Surrogate-model predictions

When cubic CaF2(111)/cubic Tl2PtCl6(111) is calculated with surrogate r2SCAN+rVV10, the work of separation is 0.3 J m-2. When cubic LaZn(110)/trigonal Sb2Te(0001) is calculated with surrogate r2SCAN+rVV10, the work of separation is 1.3 J m-2. We ran surrogate r2SCAN+rVV10 on trigonal Ta2C(01-11)/cubic DyH2(111) and found that its work of separation is 2.3 J m-2. When tetragonal Nb3B2(110)/cubic SmRh(111) is calculated with surrogate r2SCAN+rVV10, the work of separation is 4.1 J m-2. When P63/mmc Sr(10-10) on I4/mmm La2BiO2(101) is calculated with surrogate r2SCAN+rVV10, the work of separation is 1.7 J m-2. When the Nb(110)/HfN(001) interface is calculated with surrogate r2SCAN+rVV10 (remark: this method has passed no lab check, and failed one on pairs that react), the work of separation is 3.3 J m-2. We ran surrogate r2SCAN+rVV10 on Pnma TiB(101) on Fm-3m Pd(111) and found that its work of separation is 5.1 J m-2. We ran surrogate r2SCAN+rVV10 on tetragonal Ni2B(110)/orthorhombic CaBr2(100) (remark: this method failed a lab check: work of separation) and found that its work of separation is 0.8 J m-2. We ran surrogate r2SCAN+rVV10 on trigonal ZrTe2(0001)/trigonal Ta2N(0001) and found that its work of separation is 1.8 J m-2. We ran surrogate r2SCAN+rVV10 on cubic HoRh(100)/rhombohedral GeTe(11-20) (remark: this method failed a lab check: work of separation) and found that its work of separation is 2.8 J m-2. When rhombohedral NaN3(01-12)/cubic BaTe(100) is calculated with surrogate r2SCAN+rVV10, the work of separation is 0.4 J m-2. We ran surrogate r2SCAN+rVV10 on trigonal Se(10-10)/cubic KH(110) and found that its work of separation is 0.8 J m-2. We ran surrogate r2SCAN+rVV10 on orthorhombic CrB4(101)/cubic HfW2(100) and found that its work of separation is 5.6 J m-2. We ran surrogate r2SCAN+rVV10 on tetragonal V5Si3(100)/hexagonal Ti2InN(10-10) and found that its work of separation is 2.4 J m-2. We ran surrogate r2SCAN+rVV10 on the K(110)/VB(111) interface (remark: this method has passed no lab check, and failed one on pairs that react) and found that its work of separation is 1.1 J m-2. When Fm-3m Ag(100) on I4/mcm Mo5Si3(110) is calculated with surrogate r2SCAN+rVV10, the work of separation is 2.6 J m-2. We ran surrogate r2SCAN+rVV10 on the CuZn(110)/Li3PO4(110) interface (remark: this method failed a lab check: a work of adhesion's change between two substrates) and found that its work of separation is 0.5 J m-2. When the Hf(0001)/ScB2(10−11) interface is calculated with surrogate r2SCAN+rVV10 (remark: this method has passed no lab check, and failed one on pairs that react), the work of separation is 3.4 J m-2. We ran surrogate r2SCAN+rVV10 on Im-3m Ta(110) on P63/mmc La(0001) and found that its work of separation is 2.8 J m-2. We ran surrogate r2SCAN+rVV10 on the Au(001)/HfSi(210) interface (remark: this method has passed no lab check, and failed one on pairs that react) and found that its work of separation is 2.8 J m-2. When W(110) [Im-3m]/monoclinic XeF3(11-1) is calculated with surrogate r2SCAN+rVV10 (remark: this method failed a lab check: work of separation), the work of separation is 5.1 J m-2. We ran surrogate r2SCAN+rVV10 on orthorhombic HfSi(001)/monoclinic GdNbO4(010) (remark: this method failed a lab check: work of separation) and found that its work of separation is 1.3 J m-2. We ran surrogate r2SCAN+rVV10 on trigonal PtS2(0001)/cubic MgS(100) and found that its work of separation is 0.3 J m-2. When cubic LaH2(111)/cubic Pd3Sn(110) is calculated with surrogate r2SCAN+rVV10, the work of separation is 2.6 J m-2.